# Properties predicted by machine learning for known or invented materials (not calculations)

Q: What does ML-r2SCAN+rVV10 give for amorphous (Hf0.51Zr0.38Ti0.11)O2 (remark: a learned potential made the glass)?
A: The formation energy is -3.66 eV per atom.

Task: estimate the ML-r2SCAN+rVV10 result for 1L-ZrSe2 in contact with Cu(111).
Answer: work of separation without relaxation 1.04 J/m²

Task: estimate the ML-r2SCAN+rVV10 result for amorphous Si0.806C0.194:H (7 at.% H, 2.336 g/cc) (remark: a learned potential made the glass).
Answer: modulus of elasticity 130 GPa

Q: What does ML-r2SCAN give for Co31Zn (Fm-3m, cubic)?
A: The B0 is 209 GPa.

Task: estimate the ML-r2SCAN result for the (100) surface of Pd5S2 (C2/c).
Answer: meta-GGA (r2SCAN) adsorption energy for *H -0.27 eV

Task: estimate the ML-r2SCAN with HSE06's shift result for amorphous Hf70Zr19Lu11 oxide (remark: a learned potential made the glass; this method failed a lab check).
Answer: predicted Eg (Tauc) 5.34 eV

Q: What does ML-r2SCAN+rVV10 give for Mg5CrS6 (Cmce, orthorhombic)?
A: The B0 is 81 GPa.

Q: What does ML-r2SCAN+rVV10 with HSE06 band edges give for α-Pt2Si(100)/orthorhombic HfSe2(110) (remark: this method failed a lab check)?
A: The Schottky barrier to the conduction band is 0.46 eV.

Q: What does ML-r2SCAN+rVV10 give for orthorhombic CaCl2(010) on cubic InAs(110) (remark: this method failed a lab check)?
A: The work per unit area to separate the interface into two free surfaces is 0.41 J/m².

Q: What does ML-PBE0 give for Rb6PbF8 (R-3, rhombohedral) (remark: without LO-TO splitting)?
A: The highest optical phonon frequency at Γ is 303 cm⁻¹.

Q: What does ML-r2SCAN give for Ba in Pt at 550 K?
A: The free energy of grain boundary segregation is -1.98 eV.

Q: What does ML-r2SCAN and r2SCAN+rVV10 give for zinc gallium telluride (P-42m, tetragonal)?
A: The static relative permittivity is 11.8.

Q: What does ML-r2SCAN+rVV10 give for Ba16IN8Cl7 (P-43m, cubic)?
A: The predicted band gap is 1.19 eV.

Q: What does ML-r2SCAN give for H-doped Al at 750 K?
A: The free energy of grain boundary segregation is -0.18 eV.

Task: estimate the ML-HSE06 on a learned potential's paths result for Sr vacancy (V_Sr) diffusion in Sr3Sc2O5S (P4/mmm, tetragonal) (ion charge: 2, path: the easiest).
Answer: migration barrier Em 1.55 eV

Q: What does ML-r2SCAN give for TbWB4 (Pbam, orthorhombic)?
A: The high-frequency dielectric constant ε∞ (r2SCAN) is 30.2.